{"compound": "Ba2MgAl2P4", "space_group": "C2/m, monoclinic", "method": "ML-r²SCAN+rVV10", "specific heat c_v at 298 K [J/(g K)]": 0.424}
{"compound": "Sr2GdNbO6", "space_group": "R-3, rhombohedral", "method": "ML-r2SCAN", "specific heat c_v at 298 K [J/(g K)]": 0.397}
{"compound": "Cu2Mn3HfS8", "space_group": "R-3m, rhombohedral", "method": "ML-r2SCAN", "specific heat c_v at 298 K [J/(g K)]": 0.439}
{"compound": "Ba3Re2Si2", "space_group": "Iba2, orthorhombic", "method": "ML-r2SCAN", "specific heat c_v at 298 K [J/(g K)]": 0.194}
{"compound": "As6H8SnCl2N2", "space_group": "P21/m, monoclinic", "method": "ML-r²SCAN+rVV10", "specific heat c_v at 298 K [J/(g K)]": 0.476}
{"compound": "RbNiAsO4", "space_group": "C2/c, monoclinic", "method": "ML-r²SCAN+U", "specific heat c_v at 298 K [J/(g K)]": 0.471}
{"compound": "Cu2SiTe2S", "space_group": "Cmc21, orthorhombic", "method": "ML-r2SCAN", "specific heat c_v at 298 K [J/(g K)]": 0.317}
{"compound": "GdNb2RhF16", "space_group": "R-3m, rhombohedral", "method": "ML-r2SCAN", "specific heat c_v at 298 K [J/(g K)]": 0.552}
{"compound": "CaPtO3", "space_group": "Pnma", "method": "ML-r2SCAN", "specific heat c_v at 298 K [J/(g K)]": 0.342}
{"compound": "HfV3C2As2", "space_group": "P3m1, trigonal", "method": "ML-r2SCAN", "specific heat c_v at 298 K [J/(g K)]": 0.323}
{"compound": "LiCuGa2Se4", "space_group": "I-4", "method": "ML-r2SCAN", "specific heat c_v at 298 K [J/(g K)]": 0.352}
{"compound": "Nb2S2F3", "space_group": "C2/c", "method": "ML-r2SCAN", "specific heat c_v at 298 K [J/(g K)]": 0.477}
{"compound": "Yb6WS12", "space_group": "R-3, rhombohedral", "method": "ML-r2SCAN", "specific heat c_v at 298 K [J/(g K)]": 0.267}
{"compound": "Sr8ScB3Ir4O24", "space_group": "R3", "method": "ML-r2SCAN", "specific heat c_v at 298 K [J/(g K)]": 0.387}
{"compound": "RbGa3Br8", "space_group": "C2/m, monoclinic", "method": "ML-r2SCAN", "specific heat c_v at 298 K [J/(g K)]": 0.310}
{"compound": "K5Al3Ga2H15", "space_group": "Imm2, orthorhombic", "method": "ML-r2SCAN", "specific heat c_v at 298 K [J/(g K)]": 0.872}
{"compound": "ScGa3O6", "space_group": "Cm, monoclinic", "method": "ML-r2SCAN", "specific heat c_v at 298 K [J/(g K)]": 0.534}
{"compound": "LiCdPS4", "space_group": "I-4, tetragonal", "method": "ML-r2SCAN", "specific heat c_v at 298 K [J/(g K)]": 0.532}
{"compound": "Nb6ZnHg2O18", "space_group": "Aea2, orthorhombic", "method": "ML-r2SCAN", "specific heat c_v at 298 K [J/(g K)]": 0.394}
{"compound": "Ba3CaMg2Si4O14", "space_group": "Cm, monoclinic", "method": "ML-r2SCAN", "specific heat c_v at 298 K [J/(g K)]": 0.503}
{"compound": "Li4Al3Si3O12Br", "space_group": "P-43n, cubic", "method": "ML-r2SCAN", "specific heat c_v at 298 K [J/(g K)]": 0.806}
{"compound": "Cu6InTe8", "space_group": "Fm-3m, cubic", "method": "ML-r2SCAN", "specific heat c_v at 298 K [J/(g K)]": 0.241}
{"compound": "TlLa6Te8", "space_group": "Fm-3m, cubic", "method": "ML-r²SCAN+rVV10", "specific heat c_v at 298 K [J/(g K)]": 0.179}
{"compound": "LaGaB2TeO9", "space_group": "P-31c", "method": "ML-r2SCAN", "specific heat c_v at 298 K [J/(g K)]": 0.455}
{"compound": "SrLaB3O7", "space_group": "Cmm2, orthorhombic", "method": "ML-r2SCAN", "specific heat c_v at 298 K [J/(g K)]": 0.491}
{"compound": "HfZr2Sn6O18", "space_group": "C2/c, monoclinic", "method": "ML-r2SCAN", "specific heat c_v at 298 K [J/(g K)]": 0.371}
{"compound": "Cu2Cr3TaS8", "space_group": "R-3m, rhombohedral", "method": "ML-r2SCAN", "specific heat c_v at 298 K [J/(g K)]": 0.431}
{"compound": "LiGa(CN2)2", "space_group": "Pbcn, orthorhombic", "method": "ML-r2SCAN", "specific heat c_v at 298 K [J/(g K)]": 0.812}
{"compound": "Mg2As4S5", "space_group": "I4122, tetragonal", "method": "ML-r²SCAN+rVV10", "specific heat c_v at 298 K [J/(g K)]": 0.486}
{"compound": "CaSr3Ge2", "space_group": "Pmc21", "method": "ML-r2SCAN", "specific heat c_v at 298 K [J/(g K)]": 0.324}
{"compound": "La3Ni2B2Se3", "space_group": "I4/mmm, tetragonal", "method": "ML-r2SCAN", "specific heat c_v at 298 K [J/(g K)]": 0.286}
{"compound": "Ba4As2S", "space_group": "I4/mmm, tetragonal", "method": "ML-r2SCAN", "specific heat c_v at 298 K [J/(g K)]": 0.234}